At the ML-r2SCAN level, MnPdPt4 (C2/m) shows a plasma frequency of 4.01 eV.

According to ML-r2SCAN+rVV10 with HSE06 band edges, In on Cd's site in Cu2CdSnTe4 (I-42m) (remark: further charges may be stable) has a transition level above valence band (+1/0) of 0.68 eV.

At the ML-r2SCAN level, As3Hg2 (I4/mmm) shows a resistivity at 300 K of 32.2 μΩ cm.

According to ML-r2SCAN+rVV10, Sr8FeGe2Te2I6 (C2/m) has a hole mass of 4.2 m_e.